Surrogate-model predictions

film of hexagonal tungsten carbide (10-11) on cubic titanium nitride (100) / estimated r2SCAN+rVV10 / ideal work of separation 2.68 J/m2
film of tetragonal FeNi(001) on hexagonal YCu5(0001) / estimated r2SCAN+rVV10 / ideal work of separation 3.28 J/m2